Estimates, from a fitted model

For each compound: ML-estimated bandgap [eV]; ML-estimated mean atomic volume [Å³]
Na2.1As0.1Se0.9 1.80 25.7
CuK2Se4Sn 1.49 28.4
Ir3Sc2Cl3O6 2.29 15.49
ZnSiH2O4 6.08 11.08
Tb6Ce8Sn3Bi2S30 1.49 23.4
MgHf(PS4)2 2.50 23.4
Sb0.8Bi1.2O3 2.86 16.56
NaNb3(SeO6)2 3.52 14.06
Gd2WSeO7 3.61 13.65
S22F14 2.94 20.2
Ag2HgSnTe4 (I-42m, tetragonal) 0.34 32.4
Al2Te4O11 4.11 13.95
Mn0.493Cd0.5Fe1.973O4 1.46 11.35
Na2Ga2GeO6 4.46 13.34
K2HfAg2Te4 1.72 32.6
RbFeP4O12 3.05 13.63